Estimates for ideal, clean interfaces

D03 Fe3Al (111) on a hexagonal GaS (0001) substrate was studied in surrogate r²SCAN+rVV10 (remark: this method failed a lab check: work of separation), where its interface separation energy equals 1 J m⁻².
Within surrogate r²SCAN+rVV10, orthorhombic Sc2S3 (001) on a half-Heusler LiAlSi (110) substrate is found to have an interface separation energy of 0.8 J m⁻².
Within surrogate r²SCAN+rVV10, cubic SnF3 (110) on an orthorhombic RuSb2 (110) substrate is found to have an interface separation energy of 0.8 J m⁻².
Within surrogate r²SCAN+rVV10, cubic ScPt (110) on a rhombohedral Ba3As2O8 (01-12) substrate (remark: this method failed a lab check: work of separation) is found to have an interface separation energy of 1.3 J m⁻².
Within surrogate r²SCAN+rVV10, tetragonal FePt (101) on a monoclinic ZnWO4 (110) substrate (remark: this method failed a lab check: work of separation) is found to have an interface separation energy of 1.2 J m⁻².
P-421c Pd4Se(110) on I41/amd Sn(100) was studied in surrogate r²SCAN+rVV10, where its interface separation energy equals 3 J m⁻².
Within surrogate r²SCAN+rVV10, AgMg (110) on BaF2 (111) (fluorite structure) (remark: this method failed a lab check: a work of adhesion's change between two substrates) is found to have a work of interfacial separation per unit area of 0.5 J m⁻².
Within surrogate r²SCAN+rVV10, I4/m Ti4O5(001) on Fd-3m TiW(110) [bcc (110)] is found to have an interface separation energy of 3.2 J m⁻².
fcc Au (111) on a fcc Cu (100) substrate was studied in surrogate r²SCAN+rVV10, where its interface separation energy equals 3 J m⁻².
hexagonal C (0001) on an orthorhombic Ag2GeS3 (100) substrate was studied in surrogate r²SCAN+rVV10 (remark: this method failed a lab check: work of separation), where its interface separation energy equals 0.3 J m⁻².
monoclinic TaSb2 (001) on a monoclinic LaNbO4 (22-1) substrate was studied in surrogate r²SCAN+rVV10 (remark: this method failed a lab check: work of separation), where its interface separation energy equals 1.8 J m⁻².
Within surrogate r²SCAN+rVV10, P4/nmm SnO(001) on Pnma SrV2O6(001) is found to have an interface separation energy of 0.3 J m⁻².
orthorhombic Hf3AlN (001) on a cubic LaTe (100) substrate was studied in surrogate r²SCAN+rVV10, where its interface separation energy equals 1.4 J m⁻².
Im-3m W(110) on P21/m Y2S3(10-1) was studied in surrogate r²SCAN+rVV10 (remark: this method failed a lab check: work of separation), where its interface separation energy equals 1.5 J m⁻².
Within surrogate r²SCAN+rVV10, rutile RuO2 (100) on a B2 TiRe (111) substrate is found to have an interface separation energy of 5.2 J m⁻².
tetragonal Mo5Ge3 (100) on a cubic ErSb (100) substrate was studied in surrogate r²SCAN+rVV10, where its interface separation energy equals 1.7 J m⁻².